A fitted model's guesses.

[ML-r²SCAN+rVV10] (1 1 0)-oriented orthorhombic Ba1 Bi1 Pd3 surface (Imma, orthorhombic): specific surface energy = 0.90 J/m²
[ML-r²SCAN with HSE06's shift] WPAlOx glass (W:P:Al = 66:20:14) (remark: a learned potential made the glass; this method failed a lab check): estimated optical band gap Eg from the Tauc plot = 4.15 eV
[ML-HSE06 with spin–orbit coupling] InxGa1−xAs (x = 0.0625)/AlP on GaAs0.75P0.25(110) (remark: this method failed a lab check): barrier height for holes going from In0.0625Ga0.9375As to AlP = 1.12 eV
[ML-r2SCAN] rhombohedral Al15 Hf5 Ir1 Y6 Zn4 (R-3m, rhombohedral): rigidity modulus = 79 GPa
[ML-r2SCAN] Zr4Ru2Rh (R-3m): rigidity modulus = 66 GPa
[an ML model of a dielectric-dependent hybrid with spin–orbit coupling] β-Al1.5In0.25Ga0.25O3/β-Al0.5In0.25Ga1.25O3 on β-Al0.75In0.25GaO3(001) (remark: this method failed a lab check): barrier height for electrons going from β-Al1.5In0.25Ga0.25O3 to β-Al0.5In0.25Ga1.25O3 = -0.67 eV
[ML-r²SCAN+rVV10] cubic As1 O3 Tl3 (P213, cubic): ΔHf = -0.95 eV atom⁻¹
[ML-r²SCAN+rVV10] hexagonal H1 S1 Y1 (P63/mmc, hexagonal), neutral sulfur vacancy defect, S-rich limit: formation energy E_f = 4.78 eV